| crystal | space group | system | theory | remark | result |
|---|---|---|---|---|---|
| Li3NpO4(OH)2·2H2O | P21/c | - | ML-r²SCAN | without LO-TO splitting | ω_max(Γ) 3569 1/cm |
| Zn2BiO2(SbO4) | Cmc21 | Sb vacancy | ML-r2SCAN with HSE06 band edges | further charges may be stable | charge-state transition level (0/+) referenced to the VBM 1.02 eV |
| Li2CdSnTe4 | I-42m | (001)-oriented surface, from the bulk band edges | ML-r2SCAN+rVV10 | - | IP 4.84 eV |
| β-Al1.25Ga0.75O3–β-Al1.5Ga0.5O3 heterointerface on β-Ga2O3(−201) | - | - | an ML model of a dielectric-dependent hybrid+SOC | this method failed a lab check | barrier height for holes going from β-Al1.25Ga0.75O3 to β-Al1.5Ga0.5O3 0.08 eV |
| film of ScSi on AlSb(001) | - | - | ML-r²SCAN | - | γ_int 0.51 J/m2 |
| K5LiGe2O7 | P21/c | - | ML-r²SCAN | - | isotropic average of the lattice thermal conductivity tensor at 300 K without isotopic disorder (phonon Boltzmann equation, r2SCAN meta-GGA) 0.90 W/(m·K) |
| Al2VO4(SbO4) | I-4m2 | - | ML-r²SCAN | - | static dielectric constant κ 11.9 |
| C8H9FN6O | P-1 | - | ML-r2SCAN+rVV10 | without LO-TO splitting | ω_max(Γ) 3313 1/cm |
| La2Rh2W3O14 | Cm | - | ML-HSE06 | - | electronic dielectric constant 5.12 |
| BaYAg2 | P4/mmm | - | ML-GGA-PBEsol | - | estimated band gap E_g 0.00 eV |
| arsenic-antimony-boron-tellurium glass (3 at.% As, 14 at.% Sb, 18 at.% B and 65 at.% Te) | - | - | ML-r2SCAN with HSE06's shift | a learned potential made the glass; this method failed a lab check | estimated band gap energy by the Tauc method 0.85 eV |
| Hf2ZrRhAu2Al3 | Amm2 | - | ML-r²SCAN | - | plasma frequency 2.99 eV |